a-Sn–Ga–W–O (20.3 at.% Sn, 7.2 at.% Ga, 5.2 at.% W and 67.2 at.% O); ML-r²SCAN with HSE06's shift (remark: a learned potential made the glass; this method failed a lab check); predicted band gap energy by the Tauc method 3.27 eV
a-InAsTe (atomic ratio In:As:Te = 36:38:26); ML-r²SCAN with HSE06's shift (remark: a learned potential made the glass; this method failed a lab check); predicted band gap energy by the Tauc method 0.51 eV